1. Mo alloyed with Ba (T = 850 K): ML-r2SCAN GB segregation free energy -2.50 eV
2. Sr3TiIrO7 (space group Cmm2, orthorhombic): ML-r2SCAN formation energy per atom -2.73 eV per atom
3. monolayer GaSe on Rh(110): ML-r2SCAN+rVV10 ideal work of separation (unrelaxed) 1.29 J/m2
4. SmLu2Zn2CrO8 (space group P-1, triclinic): ML-r2SCAN+U and HSE06 high-frequency dielectric constant 4.13
5. Os(0001) on BaO-ended BaZrO3(001) (cubic perovskite structure): ML-r2SCAN+rVV10 (remark: this method failed a lab check) ideal work of separation 0.77 J/m2
6. amorphous Hf78Al17Ta5 oxide: ML-r2SCAN+rVV10 (remark: a learned potential made the glass) per-atom formation energy -3.62 eV per atom
7. Cs2InGaSn4 (space group P21), (10-1) surface: ML-r2SCAN+rVV10 IP 2.87 eV
8. Ni3Sb4O6F6 (space group I-43m): ML-PBEsol+U ε_s 11.2
9. WS2 monolayer with an a-Sm0.7Zn0.3O1.35 overlayer: ML-r2SCAN with hybrid band edges (remark: a learned potential made the glass; this method failed a lab check; 4f levels left out) electron tunneling barrier 2.41 eV
10. Rh (001) bonded to Ta2O5 (100): ML-r2SCAN+rVV10 with HSE06 band edges electron barrier height 1.36 eV
11. LaCuSnO3 (space group P21/m, monoclinic): ML-r2SCAN (remark: without LO-TO splitting) highest phonon wavenumber at q = 0 (without LO–TO splitting) 605 cm^-1
12. La3Nd3Y9ScSe24 (space group R-3, rhombohedral): ML-r2SCAN+rVV10 formation energy per atom -2.17 eV per atom
13. amorphous Ge–La–Y–O–N (27.7 at.% Ge, 9.2 at.% La, 1.5 at.% Y, 41.2 at.% O and 20.3 at.% N): ML-r2SCAN (remark: a learned potential made the glass) ΔE_form -1.97 eV per atom
14. amorphous Ta15.4Hf8.3Zr7.1O69.2: ML-r2SCAN with HSE06's shift (remark: a learned potential made the glass; this method failed a lab check) predicted Tauc gap 4.80 eV
15. AlSb (space group P63mc, hexagonal), Cd_{Al}: ML-r2SCAN+rVV10 with HSE06 band edges (remark: further charges may be stable) (0/-) acceptor level above the valence band 0.03 eV
16. Zr4NbN7 (space group C2/m): ML-HSE06 (remark: without LO-TO splitting) highest phonon wavenumber at q = 0 (without LO–TO splitting) 802 cm^-1
17. K2Rb8Li6SeO9 (space group P-1, triclinic): ML-r2SCAN ε_elec from r2SCAN 3.04
18. amorphous SiAsTe (atomic ratio Si:As:Te = 4:13:83): ML-r2SCAN with HSE06's shift (remark: a learned potential made the glass; this method failed a lab check) predicted Tauc gap 0.60 eV
19. Ca2Pt6AuAs (space group R-3m, rhombohedral): ML-r2SCAN plasma frequency 3.43 eV
20. MoHf gate electrode on a-HfO2: ML-r2SCAN (remark: a learned potential made the glass) work of separation W_sep without relaxation 3.55 J/m2
21. AgIn3P2S2 (space group P-4m2, tetragonal), V_{S}: ML-HSE06 (remark: further charges may be stable) (0/-) acceptor level above the valence band 1.13 eV
22. amorphous Ta19.7Mg15.5O64.8: ML-r2SCAN+rVV10 (remark: a learned potential made the glass) ρ 6.62 g/cm3
23. Ag2ThSi3O9 (space group P63/m, hexagonal): ML-r2SCAN high-frequency dielectric constant 3.17
24. Nb2FePd (space group P4/mmm, tetragonal), (1 1 0) surface: ML-r2SCAN workfunction 4.30 eV